Neural-network predictions for known or invented materials

When GaCu5Zn4 [P4/mmm, no. 123] is calculated with ML-r2SCAN meta-GGA, the enthalpy of formation is -0.09 eV per atom. When Te73Si16Ge11 glass is calculated with ML-r²SCAN+D3 (remark: a learned potential made the glass), the predicted band gap excluding tail states is 1.07 eV. When a SnO(001)/ScAuSn(110) junction, lattice match 2 is calculated with ML-r²SCAN+rVV10 with HSE06 band edges, the VBO (SnO relative to ScAuSn) is -0.42 eV. We ran ML-r²SCAN+rVV10 on La2ZnNiS6 [P212121, no. 19] and found that its conduction-band effective mass is 1.21 m_0. We ran ML-r²SCAN+rVV10 with HSE06 band edges on monolayer GaTe supported on Os(10-10) (remark: this method failed a lab check) and found that its n-type Schottky barrier height is 0.85 eV. We ran ML-r²SCAN+rVV10 on Rb3Re9Te12P2Cl12 [P-1, no. 2] and found that its shear modulus G is 10.1 GPa. When the (110) surface plane of Ba2MgCd3As4 [P1, no. 1] is calculated with ML-r2SCAN meta-GGA, the surface energy per unit area is 0.60 J m⁻². When a Rh3Sn electrode on a-ZrO2 is calculated with ML-r2SCAN meta-GGA (remark: a learned potential made the glass; this method failed a lab check), the metal gate effective work function is 4.55 eV.